# Values estimated by a neural network for materials that may not exist (not calculations)

The neutral V_{N} defect in TiNbN2 [P63/mmc, No. 194] (N-rich) was studied in ML-r2SCAN meta-GGA, where its defect formation energy equals 2.31 eV.

K2Cu3Se4 [C2/m, No. 12] was studied in ML-r2SCAN meta-GGA, where its shear modulus equals 13.1 GPa.

Within ML-r2SCAN meta-GGA, Nd2Ir2O7 [Cmc21] is found to have an intrinsic resistivity at 300 K of 94 uOhm cm.

Within ML-r2SCAN+U, the (20-21) face of ZnNiFeInO5 [P3m1, No. 156] is found to have an ionization energy of 5.27 eV.

Within ML-r2SCAN meta-GGA, Ni0.59Co0.13Fe0.13B0.15 glass (remark: a learned potential made the glass) is found to have a ρ of 8.38 g cm⁻³.

hexagonal Sm(0001) on a tetragonal TaP(001) substrate was studied in ML-r2SCAN+rVV10 (remark: this method failed a lab check), where its interfacial work of separation equals 3.75 J/m2.

The dilute limit of Sr doping in Gd [P63/mmc, No. 194] was studied in ML-r2SCAN meta-GGA, where its solution energy E_sol (elemental solute reference) equals 0.69 eV.

Within ML-r2SCAN+rVV10, amorphous Ge20Te49Sb31 (remark: a learned potential made the glass) is found to have a Young's modulus E of 23.7 GPa.